Surrogate-model predictions

Calculations on C2/m TaSb2(20-1) on I4/mcm Nb5Ge3(211) with ML-r²SCAN+rVV10 yield a work of separation of 2.2 J/m².